| Compound | Symmetry | System | Theory | Remark | Result |
|---|---|---|---|---|---|
| orthorhombic CoPd$_{2}$Te$_{2}$ | Ibam | (010) facet | ML-r2SCAN | - | work function 4.57 eV |
| amorphous Sn$_{0.81}$Zn$_{0.11}$W$_{0.08}$O$_{1.97}$ | - | - | ML-r2SCAN | a learned potential made the glass | static dielectric constant 14.9 |
| trigonal Ba$_{7}$Y$_{4}$FeW$_{4}$O$_{24}$ | P3m1 | - | ML-r2SCAN+U | - | mean electron effective mass 1.68 m_e |
| tetragonal Y$_{2}$Rh$_{4}$Zn$_{2}$B | I4/mmm | (101) facet | ML-r2SCAN | - | work function 3.89 eV |
| triclinic Tl$_{2}$S$_{3}$ | P1 | - | ML-r2SCAN+rVV10 | - | bulk modulus 22.3 GPa |
| Y2Si3O3N4 | P-421m | neutral Y vacancy, Y-rich | ML-r2SCAN | - | formation energy 10.82 eV |
| cubic NbPtIn | F$\bar{4}$3m | (110) facet, from the bulk band edges | ML-r2SCAN | - | ionization energy 4.65 eV |
| cubic ordered Na$_{0.875}$Li$_{0.125}$ | Fm$\bar{3}$m | (331) facet | ML-r2SCAN | - | work function 2.75 eV |
| SrPtBi3 | P21 | (10-2) surface | ML-r2SCAN | - | work function 3.72 eV |
| triclinic SrB$_{2}$O(OH)$_{6}$·2H$_{2}$O | P$\bar{1}$ | V$_{O}^{0}$ defect, O-rich chemical potentials | ML-r2SCAN+rVV10 | - | formation energy 3.76 eV |
| Ca4TiO5 | C2/m | - | ML-r2SCAN+U | - | bulk modulus 128 GPa |
| Ni(001) bonded to AlN(10$\bar{1}$0) (wurtzite type) | - | - | ML-r2SCAN+rVV10 | this method failed a lab check | work of separation 2.84 J/m² |
| Ge/Si$_{0.625}$Ge$_{0.34375}$Sn$_{0.03125}$ heterostructure grown on Si(001) | - | - | ML-HSE06 + SOC | this method failed a lab check | electron barrier from the first layer into the second -0.29 eV |
| tetragonal AgGaS$_{2}$(101)/cubic Na$_{2}$Se(111) interface | - | - | ML-r2SCAN+rVV10 with HSE06 band edges | - | valence offset (film less substrate) -0.06 eV |
| β-AlGaO$_{3}$/β-Al$_{0.5}$In$_{0.25}$Ga$_{1.25}$O$_{3}$ heterostructure grown on β-Ga$_{2}$O$_{3}$(001) | - | - | an ML model of a dielectric-dependent hybrid + SOC | this method failed a lab check | hole barrier from the first layer into the second -0.16 eV |
| skutterudite IrAs$_{3}$(110)/tetragonal Ga$_{2}$Te$_{5}$(121) interface, coincidence cell 2 | - | - | ML-r2SCAN+rVV10 with HSE06 band edges | - | valence offset (film less substrate) 1.10 eV |